# Output of a DFT surrogate for possibly hypothetical materials (not simulated directly)

[ML-r2SCAN+rVV10] CsNbCl6 (space group C2/c): splitting of the top two valence bands = 0.000 eV